According to ML-HSE06 with spin–orbit coupling, Si0.71875Ge0.21875Sn0.0625/Si0.25Ge0.75 on Si0.5Ge0.5(001) (remark: this method failed a lab check) has a valence band discontinuity ΔEv (positive if higher in Si0.71875Ge0.21875Sn0.0625) of -0.32 eV.
According to ML-r²SCAN+rVV10, the Ge–Se exchange defect in Ca4Ge3PtSe8 (C2) (charge: 0) has a ΔE for site exchange of a nearby atom pair of 2.54 eV.
At the ML-r2SCAN level, Ba(OH)F (Pnma) shows a static k value of 10.4.
According to ML-r²SCAN+rVV10, a tetragonal Ca4Bi2O(001)/tetragonal TaO2(100) junction (remark: this method failed a lab check) has a work of separation of 0.93 J/m^2.